non-crystalline As0.34Sb0.08Se0.58
functional: ML-r2SCAN with HSE06's shift
remark: a learned potential made the glass; this method failed a lab check
estimated optical band gap (Tauc): 1.50 eV

non-crystalline Si0.73Ga0.27O1.865
functional: ML-r2SCAN with HSE06's shift
remark: a learned potential made the glass; this method failed a lab check
estimated optical band gap (Tauc): 5.20 eV

amorphous Y53Si41B6 oxide
functional: ML-r2SCAN with HSE06's shift
remark: a learned potential made the glass; this method failed a lab check
estimated optical band gap (Tauc): 6.18 eV

non-crystalline La0.48Nb0.41Si0.11O1.965
functional: ML-r2SCAN with HSE06's shift
remark: a learned potential made the glass; this method failed a lab check
estimated optical band gap (Tauc): 4.69 eV